Crystal & Space group & Method & Result \\
\hline
Tl₃(TeO₃)₄F & #173 & ML-r2SCAN shifted to the HSE06 gap & refractive index at 589 nm 2.1 \\
Ir2PdAl8 & Immm & ML-DFT-r2SCAN & interband ε2 (5 eV) 11 \\